# A fitted model's guesses for materials that may not exist

ML-r²SCAN+U and HSE06 predicts that BaMgF4 (Cmc21) has a static dielectric constant of 10.3.
ML-r²SCAN+rVV10 predicts that YHgIO6 (P312) has a mean electron effective mass of 0.41 m_e.
ML-r²SCAN+rVV10 gives Mg6CdGeS8 (Pca21) a formation energy of -1.38 eV/atom.
ML-hybrid DFT (HSE06) predicts that Ba2Tc5O8(PO4)4 (Cm) has a predicted band gap of 1.14 eV.
ML-r²SCAN with HSE06 band edges predicts that the Pt3Ga/InAs(001) interface (remark: this method failed a lab check) has an electron barrier of -0.26 eV.
ML-r²SCAN+rVV10 predicts that orthorhombic Mo2C(101) grown on trigonal SnS2(0001) (remark: this method failed a lab check) has a work of separation of 2.98 J/m².
ML-r²SCAN with HSE06 band edges gives Se on Gd's site in EuGd2Se4 (I-42d) (remark: further charges may be stable) a transition level above valence band (+1/0) of 0.39 eV.
ML-DFT (r2SCAN) predicts that a-Si76N19O5 (2.511 g/cm3) (remark: a learned potential made the glass) has a static dielectric constant of 15.6.
ML-DFT-PBEsol predicts that Sr4Bi3Sb (P3m1) has a shear modulus of 16.6 GPa.
ML-r²SCAN+rVV10 predicts that Ag2MgSnSeS3 (P21/m) (remark: without LO-TO splitting) has a highest zone-center phonon frequency of 367 cm-1.
ML-HSE06 with spin–orbit coupling gives InxGa1−xAs (x = 0.4375)/In0.1875Al0.8125As0.6875Sb0.3125, strained to InP (001) (remark: this method failed a lab check) a hole barrier from the first layer into the second of 0.07 eV.
ML-DFT (r2SCAN) gives Zr2Ni9Zn (P4/mmm) a plasma frequency of 2.72 eV.
ML-r²SCAN+U predicts that Ba2InPuO6 (I4/m) has a mean electron effective mass of 17.0 m_e.
ML-r²SCAN+U predicts that a (11-3)-oriented Ba3CrTi2O9 surface (C2/m) has an ionization energy of 5.26 eV.
ML-DFT (r2SCAN) gives Ti11MnFeSb9 (P4/nbm) a bulk modulus of 96 GPa.
ML-r²SCAN+rVV10 gives double-layer MoAg2Se4 (remark: this method failed a lab check) a work of separation of 0.290 J/m².